# Properties predicted by machine learning (not simulated directly)

formula & space group & case & theory & valence band maximum below the vacuum level [eV] \\
\hline
RbTlCl2F2 & Cmcm & (110) surface, from the bulk band edges & ML-r2SCAN+rVV10 & 7.5 \\
Gd4Y2Mo3O18 & I-42m & (001) surface, from the bulk band edges & ML-HSE & 8.6 \\
Cd(H$_{2}$AsO$_{3}$)$_{2}$·H$_{2}$O & P$\bar{1}$ & (010) slab, from the bulk band edges & ML-HSE & 8.1 \\
stannite Cu$_{2}$FeSnTe$_{4}$ & - & (001) slab, from the bulk band edges & ML-r²SCAN & 4.7 \\